formula & symmetry & case & theory & remark & result \\
\hline
palladium aluminate (PdAl₂O₄) & I4̄2d & - & ML-r2SCAN+U & - & high-frequency dielectric constant 3.59 \\
amorphous Si₀.₇Ta₀.₃O₂.₁₅/Ge insulator-semiconductor interface & - & - & ML-r2SCAN with hybrid band edges & a learned potential made the glass; this method failed a lab check & electron injection barrier 2.78 eV \\
amorphous Hf₀.₇₉Al₀.₂₁O₁.₃₃₂N₀.₃₇₆ & - & - & ML-r2SCAN+rVV10 & a learned potential made the glass & formation energy -3.16 eV/atom \\
In₁₆Zn₇HgO₃₂ & P4̄3m & Hᵢ, optimal growth conditions for forming the defect & ML-r2SCAN with HSE06 band edges & further charges may be stable & formation energy for E_F in the middle of the band gap -0.29 eV \\
Tl4GeS4 & Cc & neutral S vacancy, S-rich & ML-r²SCAN & - & formation energy E_f 1.63 eV \\
NbTaLi₂O₆ & R3 & Sc_Ta & an ML model of the study of a defect (r2SCAN, against HSE06's band edges, with one trapped carrier's self-interaction removed) & further charges may be stable & defect formation energy E_f (E_F at midgap, most favorable chemical potentials) 0.97 eV \\
CaB₃Si₄(SiH)₃·H₂Si & P2₁ & - & ML-r²SCAN & - & m_e* 0.60 mₑ \\
Pt₃Nb/amorphous SiO₂ interface & - & - & ML-r²SCAN & a learned potential made the glass & work of separation with slabs frozen at the interface geometry 0.66 J/m^2 \\
Al₃CuAs₂Te₂ & P4̄m2 & Cu_Al & ML-HSE & further charges may be stable & acceptor ionization energy (0/−) 0.05 eV \\
amorphous Co₅₄Cr₁₀B₃₆ (at.%) & - & - & ML-r²SCAN & a learned potential made the glass; the modulus is about 15% above a fully relaxed glass's & E 216 GPa \\
SnCa₂GeS₄ & Cm & - & ML-r2SCAN and r2SCAN+rVV10 & - & static k value 29.8 \\
Gd₂Se₃O₁₂ & C2/c & - & ML-HSE06, on the structure from r2SCAN & - & optical dielectric constant ε_∞ calculated with HSE06 2.90 \\
Rb3La2SbS6 & C2/m & - & ML-r2SCAN+rVV10 & - & m_e* 1.07 mₑ \\
In0.1875Al0.8125As0.5P0.5/Cd0.375Mg0.625S on GaAs(001) & - & - & ML-HSE06 with spin–orbit coupling & this method failed a lab check & conduction band offset ΔE_c (positive if lower in the first layer) -0.19 eV \\
CdLi₄O₃ & R3̄m & (101̄7)-oriented surface, from the bulk band edges & ML-r²SCAN & - & valence band maximum below the vacuum level 4.48 eV \\
ReRb₃O₅ & P2₁ & - & ML-r2SCAN+rVV10 & - & modulus of rigidity 12.5 GPa \\